cubic Pd2PAl (Fm-3m, cubic), (2 2 1) surface
functional: ML-r²SCAN
E_surf: 0.62 J m⁻²

BaYSi4N7 (Cm)
functional: ML-r²SCAN
shear modulus of elasticity: 109 GPa

stack with a mixed oxide of tin (75%) and lithium (25%) between amorphous SiO2 and amorphous HfO2
functional: ML-r²SCAN
remark: a learned potential made the glass; this method failed a lab check; the HfO2 is largely crystalline
shift in threshold voltage: -0.269 V

Td-WTe2/monolayer antimonene contact
functional: ML-r²SCAN+rVV10 with HSE06 band edges
remark: this method failed a lab check
barrier height Φ_Bn: 1.32 eV

Tc3Tl–ZrO2 interface
functional: ML-r²SCAN
remark: a learned potential made the glass
unrelaxed work of adhesion: 0.71 J m⁻²

double-layer CuAlP2As6
functional: ML-r²SCAN+rVV10
remark: this method failed a lab check
reversible work of separation per unit interface area: 0.324 J m⁻²

orthorhombic YGaAs2 (Pna2_1, orthorhombic), (0 1 0) surface
functional: ML-r²SCAN
ionization potential (IP): 4.71 eV

orthorhombic AcMg2TaN4 (Pmn2_1, orthorhombic)
functional: ML-r²SCAN
estimated energy band gap: 2.73 eV

GaN(000-1) contacted by MgB2
functional: ML-r²SCAN
interface energy: 0.41 J m⁻²

orthorhombic AlGe2O4 (Imm2, orthorhombic)
functional: ML-r²SCAN
estimated energy band gap: 3.00 eV

ZnGa2O4(110)/Rb3AuO(100) interface
functional: ML-r²SCAN+rVV10
remark: this method failed a lab check
work of separation (WoS): 1.35 J m⁻²

ZnTe(100)/rhombohedral BaTiO3(11-20) interface
functional: ML-r²SCAN+rVV10
remark: this method failed a lab check
work of separation (WoS): 0.67 J m⁻²

KErS2(10-14)/SrSiO3(10-1) interface
functional: ML-r²SCAN+rVV10
remark: this method failed a lab check
work of separation (WoS): 0.65 J m⁻²

amorphous 25Al2O3·38.7ZrO2·36.2MgO
functional: ML-r²SCAN+rVV10
remark: a learned potential made the glass
density: 3.98 g/cm³

tetragonal Pb4Mn2NCl9 (P-42_1m, tetragonal)
functional: ML-r²SCAN+U+rVV10
ΔH_f: -1.29 eV atom⁻¹

LaSn3(100)/Nb5Si3(100) interface
functional: ML-r²SCAN+rVV10
remark: this method failed a lab check
work of separation (WoS): 2.79 J m⁻²

tetragonal Pd15PtIn4 (P4/mmm, tetragonal)
functional: ML-r²SCAN
ΔH_f: -0.38 eV atom⁻¹

triclinic C4H12Cu3N20 (P-1, triclinic), Vac_N center
functional: ML-r²SCAN with HSE06 band edges
remark: further charges may be stable
(+/0) CTL above the VBM: 1.23 eV

In0.1875Al0.3125Ga0.5As/MgS0.9375Se0.0625 on Ge(110)
functional: ML-HSE06+SOC
remark: this method failed a lab check
VBO (In0.1875Al0.3125Ga0.5As relative to MgS0.9375Se0.0625): 2.47 eV

monoclinic Li6Zn2Fe3N3 (P2_1, monoclinic)
functional: ML-r²SCAN, quasi-harmonic to first order
mean linear thermal expansion coefficient at 300 K from r2SCAN: 19.3 10⁻⁶/K

orthorhombic In5Ga2Ru3O15 (Pmmm, orthorhombic), (2 0 1) surface
functional: ML-r²SCAN+U+rVV10
ionization potential (IP): 5.22 eV

Zn2InVO6 (C2/c)
functional: ML-r²SCAN
average linear thermal expansion coefficient at 300 K: 4.9 10⁻⁶/K

monoclinic Ba14Cu2In4N7 (P2/m, monoclinic)
functional: ML-r²SCAN+rVV10
ΔH_f: -0.58 eV atom⁻¹

AlGaSb (Al fraction 0.6875)–InP heterointerface grown on InAs(110)
functional: ML-HSE06+SOC
remark: this method failed a lab check
VBO (Al0.6875Ga0.3125Sb relative to InP): 0.68 eV